# Learned estimates of DFT results for materials that may not exist (not calculations)

With ML-r²SCAN, we obtain for K$_{2}$ZrGe$_{3}$O$_{9}$·H$_{2}$O (space group P2$_{1}$2$_{1}$2$_{1}$, orthorhombic) a predicted bandgap energy of 4.48 eV.

Calculations on a-C$_{6}$Fe$_{66}$Mo$_{21}$Sc$_{7}$ with ML-r²SCAN (remark: a learned potential made the glass) yield an E$_{form}$ of 0.21 eV atom⁻¹.